ML estimates for known or invented materials (not simulated directly).

CdAl2GeAs4(110) surface (No. 82); ML-RPBE; hydrogen adsorption energy calculated with the RPBE functional: 0.20 eV
KBa3LiNF5 (P-1), F and Ba on each other's sites, charge: 0; ML-r2SCAN meta-GGA; formation energy of a close antisite pair: 3.05 eV
magnesium diboride (10-11)/manganese(110) [Fm-3m] junction; ML-r2SCAN+rVV10 (remark: this method failed a lab check); interface separation energy: 3.35 J/m^2
Bi4Sb4Au4SeS (P-3m1); ML-r2SCAN+rVV10; E_f: -0.08 eV atom⁻¹